compound; space group; method; estimated absorption onset energy minus bandgap [eV]
Cs2K2ZnSb2; R-3m; ML-r2SCAN+rVV10 shifted to the HSE06 gap; 0.63
Rb2AgCl3; No. 62; ML-r2SCAN+rVV10 shifted to the HSE06 gap; 0.10
AlCrSeO6; No. 5; ML-r2SCAN shifted to the HSE06 gap; 0.24
Pa3O7Cl; Cm; ML-r2SCAN shifted to the HSE06 gap; 0.20